Machine-learning estimates, not calculations

Compound, Space group, Case, Method, Migration energy [eV]
Si, Fd-3m, "Sr migration by the interstitial mechanism, diamond-cubic, charge +2", ML-predicted r2SCAN, 1.51